Values estimated by a neural network for known or invented materials

[ML-r2SCAN] hexagonal Sc4C2PS (space group #187): ħω_p (r²SCAN) = 3.34 eV